README: all listed values are machine-learned estimates of what the stated method would give and should not be cited as calculations or measurements. Some random noise has been added.

For Au(111) on Pt-terminated PtCoO₂(0001) (delafossite type) with 2.1e14 boron atoms per square centimetre where the two meet (remark: this method has passed no lab check, and failed one on pairs that react), the relaxed film-substrate work of separation expected from ML-r²SCAN+rVV10 is 3.32 J/m2.
According to ML-r2SCAN, the relaxed work of separation (cost per unit area of detaching the film, with the impurity on the more favourable face) for the Sn(100)/Co-terminated CoSi(111) (FeSi type) boundary decorated with 8.3 atoms/nm² of titanium (remark: not checked against measurements) equals 2.2 J/m2.
ML-r²SCAN+rVV10 | W(110) in contact with PtSi(111) (MnP type) across an interface containing oxygen at a coverage of 0.67 ML (remark: this method has passed no lab check, and failed one on pairs that react) | film-substrate work of separation (including relaxation, with the impurity remaining on the surface where it is more stable) | about 1.6 J/m2
Checked the ML-r²SCAN+rVV10 film-substrate work of separation (including relaxation, with the impurity remaining on the surface where it is more stable) for an interface holding titanium at an areal density of 6.5 nm^-2 between Cu(111) and Ga₂O₃(010) (β-gallia structure) (remark: this method failed a lab check: a work of adhesion's change between two substrates) and got 2.8 J/m2.
Modelling the In(101)/NiSi(011) (MnP type) boundary decorated with manganese at an areal density of 7.1 nm^-2 (remark: not checked against measurements) with ML-r2SCAN, one finds that the impurity-modified work of separation is 2.1 J/m2.
The ML-r2SCAN number for the relaxed work of separation of the interface between Bi(0001) and Sc-terminated ScB₂(0001) (aluminium diboride type) containing 9.9e14 sulfur atoms per square centimetre (remark: not checked against measurements) is 0.2 J/m2.
ML-r2SCAN predicts the interfacial work of separation for W(110) deposited over chlorine at a coverage of 0.45 ML on MgO(110) (rock salt type) (remark: not checked against measurements) to be 0.3 J/m2.
The value we adopt for the ML-r2SCAN work of separation (relaxed, with the impurity staying on whichever surface gives the lower energy) of Au(001) in contact with TiN(001) (rock salt type) across an interface containing hydrogen at 0.20 monolayer coverage (remark: not checked against measurements) is 0.84 J/m2.
The ML-r²SCAN+rVV10 value of the work of separation (relaxed, with the impurity staying on whichever surface gives the lower energy) for Ag(111)/Ru-terminated RuSi(111) (caesium chloride type) with fluorine at 10.2 atoms per nm² between film and substrate (remark: this method has passed no lab check, and failed one on pairs that react) is 1.0 J/m2.
The predicted relaxed adhesion energy (work per area to split the interface, minimized over which surface keeps the impurity) for VB(111) (CrB type) covered first with fluorine at 6.9 atoms per nm² and then with Sc(0001) (remark: not checked against measurements), using ML-r2SCAN, is about 2.5 J/m2.
Question: For an overlayer of Rh(111) on LaAlO₃(101̄0) (rhombohedral perovskite type) with sulfur impurities at 1.4e15 cm⁻² at the buried interface (remark: this method failed a lab check: a work of adhesion's change between two substrates), what is the interfacial work of separation in ML-r²SCAN+rVV10? Answer: 0.57 J/m2.
The ML-r2SCAN data give the separation energy per unit area (after relaxation, impurity kept on the side that minimizes the energy) for Pd(111) deposited over 3.3 atoms of fluorine per square nanometre on In₂O₃(112̄0) (corundum structure) (remark: not checked against measurements) as about 1.20 J/m2.
This section concerns TiAl(101) on Ti-terminated Ti₅Si₃(0001) (Mn5Si3 type) with an amount of sulfur equivalent to 1/2 ML between them (remark: this method has passed no lab check, and failed one on pairs that react), whose interfacial work of separation (both surfaces relaxed, impurity retained by the one that binds it more strongly) in ML-r²SCAN+rVV10 is 1.9 J/m2.
